Formula & Space group & Case & Method & Remark & Result \\
\hline
non-crystalline In$_{0.11}$Ge$_{0.1}$Te$_{0.51}$Se$_{0.28}$ & - & - & ML-r2SCAN & a learned potential made the glass & zero-frequency dielectric constant 24 \\
ScPd$_{3}$ on Ge(001) & - & - & ML-r2SCAN & - & interfacial energy σ 0.3 J m⁻² \\
Ba$_{3}$TlGe$_{2}$B$_{7}$O$_{18}$ & P4/nmm & (001) face & an ML model of the study of adsorption in HSE06+D4 (starting from r2SCAN's structures) & - & E$_{ads}$ of OH (HSE06+D4) 2.3 eV \\
interface between Zr(0001) and KCl(001) & - & - & ML-r2SCAN+rVV10 with HSE06 band edges & - & barrier height Φ$_{Bn}$ 1.6 eV \\
Ba$_{3}$Yb$_{10}$Ga$_{5}$Sb$_{15}$ & P2$_{1}$2$_{1}$2 & - & ML-r2SCAN+rVV10, quasi-harmonic to first order & - & average linear CTE at 300 K (r2SCAN) 13 ×10⁻⁶ K⁻¹ \\
CsSr12Si12Sb8Te4 & I4/mmm & - & ML-r2SCAN+rVV10 & - & estimated band gap 0.0 eV \\
Y$_{5}$Nb$_{2}$Tc$_{2}$C$_{8}$Se$_{2}$ & Pca2$_{1}$ & - & ML-r2SCAN & - & modulus of rigidity 88 GPa \\
ZnP$_{4}$S$_{7}$ & C2 & - & ML-DD-RSH-CAM with spin-orbit coupling & - & estimated band gap 2.8 eV \\
RuCo & Fd-3m & (111) face & ML-r2SCAN & - & surface energy γ 2.4 J m⁻² \\
In3AlP4 & P-43m & Si on P's site, in the growth that favours it most & ML-r2SCAN with HSE06 band edges & further charges may be stable & E$_{form}$ (E$_{F}$ at midgap) 1.0 eV \\
Ca$_{3}$GeO & Pm-3m & hydrogen interstitial & ML-DD-RSH-CAM & further charges may be stable & ε(0/1+) − E$_{v}$ 0.3 eV \\
SrEr$_{2}$ZnO$_{5}$ & Pnma & - & ML-r2SCAN & - & electron effective mass m* 0.7 m_e \\
amorphous SiO$_{2}$ with a SrV metal gate & - & - & ML-r2SCAN & a learned potential made the glass & unrelaxed work of separation 2.7 J m⁻² \\
CaY$_{2}$Te$_{6}$ & P2$_{1}$ & - & ML-r2SCAN & without LO-TO splitting & maximum zone-center phonon frequency (no LO-TO splitting) 193 cm^-1 \\
YInO$_{3}$ (yttrium indate) & Ibca & gallium dopant on an indium site & ML-HSE06 & further charges may be stable & ε(0/1+) − E$_{v}$ 0.6 eV \\
amorphous Ni72Ca20Al8 oxide & - & - & ML-r2SCAN+rVV10 & a learned potential made the glass & energy of formation ΔE$_{f}$ -1.9 eV/atom \\